These calculated values have been blurred a little, so none is exact

According to approximate HSE06, Mg on the Hf site paired with N at an O site in monoclinic HfO2 has a binding energy of the neutral pair of 2.84 eV.

At the approximate HSE06 level, a S atom occupying a N site beside a S_N substitution in hexagonal GaN shows a binding energy, neutral complex from neutral partners of -0.27 eV.